Values estimated by a neural network for known or invented materials (not calculations):

We ran ML-r²SCAN+rVV10 on a Mg (0001)/C49-structured TiSi2 (111) stack (remark: this method failed a lab check) and found that its W_sep is 1.56 J m-2.
We ran ML-r²SCAN on the (02-21) surface of Al2HfWOs4 (R-3m) and found that its E_surf is 3.20 J m-2.
When Sc0.32Ti0.26W0.25Al0.17O2 glass is calculated with ML-r²SCAN with HSE06's shift (remark: a learned potential made the glass; this method failed a lab check), the predicted E_g (Tauc) is 4.20 eV.
When a β-Al0.5In0.25Ga1.25O3/β-AlGaO3 heterostructure on β-Al0.25In0.25Ga1.5O3(010) is calculated with an ML model of a dielectric-dependent hybrid+SOC (remark: this method failed a lab check), the E_v(β-Al0.5In0.25Ga1.25O3) - E_v(β-AlGaO3) is 0.09 eV.
When the rubidium chromium oxide Rb2CrO3 (Cmce) is calculated with ML-r²SCAN, the effective mass of holes is 12.5 m_e.
When Zn0.77W0.14Al0.09O1.33 glass is calculated with ML-r²SCAN (remark: a learned potential made the glass), the dielectric constant κ (static) is 13.4.
We ran ML-r²SCAN on the silver magnesium tin telluride Ag2MgSnTe4 (I-42m) and found that its mean κ_lat at 300 K with no phonon–isotope scattering (r2SCAN phonon BTE) is 1.23 W m-1 K-1.
When a (010) slab of La18YMg5Fe3Sn12 (Imm2) is calculated with ML-r²SCAN, the WF is 3.04 eV.